Estimates for ideal, clean interfaces

At the estimated r2SCAN+rVV10 level, P2/c ZnWO4(010) on P42/mnm ZnSb2O6(100) shows a work of separation of 0.8 J/m².